Approximate values: calculated results with some random noise added.

Q: What is the approximate HSE06 metastable transition level below conduction band (+2/+1) for As on Ge's site next to As on Ge's site in rutile GeO2 (P42/mnm)? A: about 0.13 eV.
The approximate HSE06 functional places the metastable transition level below conduction band (+4/+3) for a carbon dopant on an oxygen site neighboring a carbon dopant on an oxygen site in HfZrO4 (No. 7, ordered alloy) (remark: a level of C_O–C_O may be missing) at about 2.89 eV.
We consider a nitrogen dopant on an oxygen site in anatase TiO2 (remark: the host may rearrange around N_O(+7); N_O(+7) may not be converged), for which the approximate HSE06 metastable transition level below conduction band (+7/+6) is 1.58 eV.
Turning to a hydrogen interstitial neighboring a hydrogen interstitial in theta-Al2O3, the approximate HSE06 metastable transition level below conduction band (-1/-2) amounts to about 3.1 eV.
Method: approximate HSE06; property: metastable transition level below conduction band (+1/0); structure: F on O's site next to Sr on Hf's site in monoclinic HfO2 (P21/c) (remark: the host may rearrange around F_O–Sr_Hf(+1)); value: 4.92 eV.
We consider the oxygen vacancy neighboring the oxygen vacancy in rhombohedral LaAlO3 (No. 167), for which the approximate HSE06 metastable transition level below conduction band (+4/+3) is 2.18 eV.
At the approximate HSE06 level, the metastable transition level below conduction band (+2/+1) for a germanium dopant on an aluminum site neighboring a hydrogen interstitial in alpha-Al2O3 (No. 167) is 2.9 eV.
When a hafnium dopant on an yttrium site neighboring the oxygen self-interstitial in cubic Y2O3 (No. 206) is treated with approximate HSE06, the metastable transition level below conduction band (+1/0) is about 3.4 eV.
